Machine-learning estimates, not calculations

Crystal; Case; Functional; Remark; Result
sinoite (Si2N2O); P on N's site next to interstitial Co; ML-HSE06; shallow levels aren't counted; ε(0/-1) above the valence band maximum 4.85 eV
c-silicon; substitutional Pt impurity neighboring an interstitial vanadium atom; surrogate HSE06; shallow levels aren't counted; transition level above valence band (+2/+1) 0.04 eV